Machine-learning estimates, not calculations

estimated HSE06 hybrid DFT gives Sc on C's site next to Sc on Si's site in 3C-SiC [F-43m] an Eb for (Sc_C–Sc_Si) (q = -1) formed from Sc_C (q = 0) + Sc_Si (q = -1) (positive = bound) of 0.8 eV. ML-HSE06 hybrid DFT gives the (Ni_i + Ti_Mg) complex in MgO (magnesium oxide) an Eb for (Ti_Mg–Ni_i) (q = +4) formed from Ti_Mg (q = +2) + Ni_i (q = +2) (positive = bound) of -1.81 eV. ML-predicted HSE06 hybrid DFT gives a pair made of a Cu-on-B substitution and a Li interstitial in zinc-blende boron nitride an Eb for neutral defects (positive = bound) of 6.17 eV. ML-estimated HSE06 hybrid DFT predicts that Be on Zr's site next to C on Zr's site in monoclinic ZrO2 [P21/c] has an Eb for Fermi energy at mid-gap (positive = bound) of 0.84 eV. ML-predicted HSE06 hybrid DFT gives the (Li_Si + C_Si) complex in β-silicon nitride an Eb for (C_Si–Li_Si) (q = -5) formed from C_Si (q = -2) + Li_Si (q = -3) (positive = bound) of -1.43 eV. ML-predicted HSE06 hybrid DFT gives the (Si_i + Co_i) complex in Si (silicon) an Eb for (Co_i–Si_i) (q = -1) formed from Co_i (q = 0) + Si_i (q = -1) (positive = bound) of 1.71 eV. ML-predicted HSE06 hybrid DFT predicts that the (Cd_Sn + Be_Sn) complex in rutile tin dioxide has an Eb for Fermi energy at mid-gap (positive = bound) of 0.75 eV. ML-HSE06 hybrid DFT gives the (N_Se + Be_W) complex in 2H-tungsten diselenide an Eb for neutral defects (positive = bound) of 0.05 eV. estimated HSE06 hybrid DFT gives the (Se_Ge + N_Ge) complex in Ge (germanium) an Eb for (N_Ge–Se_Ge) (q = +1) formed from N_Ge (q = -1) + Se_Ge (q = +2) (positive = bound) of 1.97 eV. ML-estimated HSE06 hybrid DFT predicts that a vacancy on the Zn sublattice paired with substitutional K on the Zn site in IGZO (InGaZnO4) [P2/m] (an ordered alloy) has an Eb for Fermi energy at the conduction band edge (positive = bound) of -0.2 eV. surrogate HSE06 hybrid DFT predicts that the (O_i + N_O) complex in β-gallium oxide has an Eb for (N_O–O_i) (q = +2) formed from N_O (q = +1) + O_i (q = +1) (positive = bound) of 1.64 eV. surrogate HSE06 hybrid DFT gives the (C_i + Si_Ce) complex in cubic ceria an Eb for (Si_Ce–C_i) (q = 0) formed from Si_Ce (q = 0) + C_i (q = 0) (positive = bound) of 1.81 eV. surrogate HSE06 hybrid DFT gives the (Co_i + As_C) complex in C (carbon) [Fd-3m] an Eb for (As_C–Co_i) (q = +1) formed from As_C (q = +1) + Co_i (q = 0) (positive = bound) of 0.17 eV. ML-HSE06 hybrid DFT predicts that C on Al's site next to Cd on Al's site in alpha-Al2O3 [R-3c] has an Eb for (C_Al–Cd_Al) (q = -1) formed from C_Al (q = 0) + Cd_Al (q = -1) (positive = bound) of 0.53 eV. estimated HSE06 hybrid DFT gives interstitial F next to interstitial Ga in wurtzite GaN [P63mc] an Eb for (F_i–Ga_i) (q = +2) formed from F_i (q = -1) + Ga_i (q = +3) (positive = bound) of 2.25 eV. surrogate HSE06 hybrid DFT predicts that Cl on P's site next to Si on In's site in zinc-blende InP [F-43m] has an Eb for (Cl_P–Si_In) (q = +3) formed from Cl_P (q = +2) + Si_In (q = +1) (positive = bound) of -0.76 eV.